These calculated values have been blurred a little, so none is exact.

What does approximate r²SCAN give for the metastable E(+1/0) - E_VBM of Ta on Zr's site next to interstitial O in monoclinic ZrO2 (P21/c) (remark: Ta_Zr–O_i(+1) is lower with its parts further apart)? 1.9 eV.
Result for an O_{i}-O_{i} pair in monoclinic gallium oxide, approximate r²SCAN level, metastable E(+2/+1) - E_VBM: -0.16 eV.
Using approximate r²SCAN, we find that the metastable E(−1/−2) - E_VBM for a v_{O}-Zr_{La} pair in hexagonal lanthanum oxide (P-3m1) is 3.96 eV.
In approximate HSE, the metastable E(−2/−3) - E_VBM associated with a v_{Sr}-v_{Sr} pair in antiferrodistortive strontium titanate (remark: sensitive to the host's soft mode; the perfect host can distort, which the reference lacks) is about 1.00 eV.
Note that the approximate r²SCAN metastable E(+3/+2) - E_VBM for N vacancy in wurtzite GaN (P63mc) is 0.22 eV.
For a vacancy of O next to a vacancy of O in HfO2 (Pca21), approximate PBE0 gives the metastable E(−1/−2) - E_VBM as about 5.37 eV.
Next is Sn on Ge's site next to interstitial H in diamond-cubic Ge (Fd-3m), where approximate HSE puts the metastable E(0/−1) - E_VBM at about 0.81 eV.
